# Properties predicted by machine learning

We ran ML-r2SCAN on Ga$_{7}$Te$_{10}$ in No. 155 and found that its static permittivity is 12.